Estimated by a model fitted to DFT

wurtzite zinc oxide (P6_3mc), complex formed by a Br-on-O substitution and a Si-on-O substitution | ML-predicted HSE06 (remark: shallow levels aren't counted) | transition level above valence band (+2/+1): 0.61 eV